Machine-learning estimates, not calculations

[ML-estimated HSE06] wurtzite ZnO [P63mc], Zn atom at an interstitial site beside a C atom occupying an O site: fixed-charge binding energy for C_O(0) + Zn_i(+2) → C_O–Zn_i(+2) = 0.71 eV
[surrogate r2SCAN] ZnSe [F-43m], Si on the Zn site paired with a Zn vacancy in the 0 charge state, zinc-blende: migration barrier = 1.93 eV
[ML-predicted HSE06] monoclinic HfO2 [P21/c], P_Hf-V_O complex (remark: shallow levels aren't counted): transition level above valence band (-1/-2) = 4.79 eV
[estimated HSE06] 4H-SiC [P63mc], Sn on C's site next to interstitial Cl: binding energy of the pair in charge state +2 = 0.05 eV
[estimated HSE06] β-Ga2O3, C on Ga's site next to Mg on Ga's site: pair binding energy at total charge 0 = 0.7 eV
[ML-predicted HSE06] monoclinic ZrO2 [P21/c], Ba_Zr-Ge_Zr pair: binding energy (positive if they attract) (Ba_Zr(+1) + Ge_Zr(0) → Ba_Zr–Ge_Zr(+1)) = 1.41 eV
[estimated HSE06] wurtzite GaN [P63mc], Mo at a Ga site next to a Li interstitial (remark: shallow levels aren't counted): +2/+1 ionization level above the VBM = 1.98 eV
[estimated HSE06] Sc2O3, Br_int^+3, bixbyite: energy barrier for diffusion (excluding formation) = 1.86 eV
[ML-predicted HSE06] α-Al2O3 [R-3c], Be occupying one Al site as a nearest neighbour of one F atom in place of a host O atom (remark: shallow levels aren't counted): thermodynamic charge transition level (0/-2) from the valence band = 7.96 eV
[ML-estimated HSE06] HfZrO4 [Pc], nearest-neighbour pair of a single W atom replacing Hf and the Zr vacancy, an ordered alloy (remark: shallow levels aren't counted): position of the -2/-3 level above the VBM = 3.91 eV
[ML-estimated HSE06] α-quartz SiO2, single Be atom replacing Si paired with Mg occupying one Si site at nearest-neighbour distance: binding energy associated with Be_Si(-1) + Mg_Si(0) → Be_Si–Mg_Si(-1) = 2.49 eV
[ML-predicted HSE06] tetragonal SrTiO3 [I4/mcm], Na-on-Sr substitution and interstitial Cr on neighbouring sites: binding energy evaluated at the host's own trapped hole's level = 0.58 eV
[ML-predicted HSE06] TiO2 [P42/mnm], interstitial Ni diffusion, rutile, charge +4: migration barrier = 1.82 eV
[ML-predicted HSE06] C [Fd-3m], vacancy-mediated Pt_C (V_C partner) in the 0 charge state, diamond-cubic: migration barrier = 8.89 eV
[estimated HSE06] InGaZnO4, interstitial Pt atom with charge 0, ordered crystalline: kinetic barrier to long-range diffusion = 1.19 eV
[ML-predicted HSE06] Si, -2 state of N on the Si site paired with a Si vacancy, diamond-cubic: migration energy = 2.5 eV
[ML-predicted HSE06] Cu2O [Pn-3m], first-neighbour pair formed by F occupying one O site and one Co atom in an interstitial position: complex binding energy for total charge +1 = 1.07 eV
[surrogate HSE06] zinc-blende CdTe, Ti-on-Cd substitution and the Ti_Cd substitutional defect side by side: pair binding energy (Ti_Cd(+1) + Ti_Cd(+1) → Ti_Cd–Ti_Cd(+2)) = 0.23 eV
[estimated hybrid DFT (HSE06)] cubic gallium monophosphide, defect pair of a Sb-on-Ga substitution and vanadium in an interstitial position: binding energy (positive if they attract) (Sb_Ga(0) + vanadium_i(+1) → Sb_Ga–vanadium_i(+1)) = 0.65 eV
[ML-HSE06] zinc-blende GaAs, interstitial Li atom as a nearest neighbour of Si substituting for Ga: stabilization energy of the pair in Si_Ga(+1) + Li_i(+1) → Si_Ga–Li_i(+2) = -0.38 eV
[estimated HSE06] HfSiO4 [I41/amd], Al replacing a Si atom next to Mg substituting for Si: charge-neutral pair binding energy = 0.84 eV
[ML-predicted HSE06] hexagonal La2O3 [P-3m1], Be on La's site next to Ca on La's site: binding energy (positive if they attract) (Be_La(-3) + Ca_La(-1) → Be_La–Ca_La(-4)) = -0.15 eV
[ML-estimated HSE06] cubic BN, complex of a nitrogen vacancy and interstitial copper: Fermi-level-dependent binding energy at the valence band's top = -0.7 eV
[estimated HSE06] SiGe, ordered as zinc blende (the real alloy is random), one Bi atom in place of a host Si atom as a nearest neighbour of substitutional P on the Ge site: binding energy with the Fermi level at mid-gap = -0.02 eV